Calculated results with some random noise added

Formula & System & Theory & Migration energy (Em) parallel to [1 1 0] [eV] \\
\hline
rutile germanium dioxide & Vac_Ge-mediated Zr_Ge diffusion, q = -4 & approximate DFT-r2SCAN & 3.38 \\